Estimated by a model fitted to DFT

At the ML-estimated r²SCAN+rVV10 level, W(100) (Im-3m) on hexagonal Tm(10-10) shows a W_sep of 3.86 J m⁻².
At the ML-estimated r²SCAN+rVV10 level, orthorhombic Ir3Si4(100) on trigonal Si3N4(10-10) (remark: this method failed a lab check: work of separation) shows a W_sep of 2.88 J m⁻².
According to ML-estimated r²SCAN+rVV10, rhombohedral LiTaO3(11-20) on orthorhombic TlF(100) has a W_sep of 0.36 J m⁻².
According to ML-estimated r²SCAN+rVV10, the La(111)/TiO2(101) (rutile structure) interface (remark: this method failed a lab check: a work of adhesion's change between two substrates) has a W_sep of 2.17 J m⁻².
According to ML-estimated r²SCAN+rVV10, the Au(001)/Ti-terminated CaTiO3(010) (orthorhombic perovskite type) interface (remark: this method failed a lab check: a work of adhesion's change between two substrates) has a W_sep of 0.86 J m⁻².
At the ML-estimated r²SCAN+rVV10 level, cubic LiGa(100) on hexagonal Mg(10-10) shows a W_sep of 1.43 J m⁻².
According to ML-estimated r²SCAN+rVV10, hexagonal Ti2GaC(0001) on orthorhombic AlGaN2(110) [wurtzite (10-10)] (remark: this method failed a lab check: work of separation) has a W_sep of 3.88 J m⁻².
According to ML-estimated r²SCAN+rVV10, rhombohedral SrSn2As2(0001) on orthorhombic Cs2Se3(110) (remark: this method failed a lab check: work of separation) has a W_sep of 0.37 J m⁻².
At the ML-estimated r²SCAN+rVV10 level, cubic Al(110) on cubic ZnTe(100) (remark: this method failed a lab check: work of separation) shows a W_sep of 0.7 J m⁻².
According to ML-estimated r²SCAN+rVV10, orthorhombic SrY2O4(001) on orthorhombic InBr(010) has a W_sep of 0.65 J m⁻².
At the ML-estimated r²SCAN+rVV10 level, rhombohedral Ti2O3(0001) on tetragonal FeNi(101) shows a W_sep of 2.31 J m⁻².
At the ML-estimated r²SCAN+rVV10 level, hexagonal WC(10-10) on hexagonal Os(10-11) shows a W_sep of 5.56 J m⁻².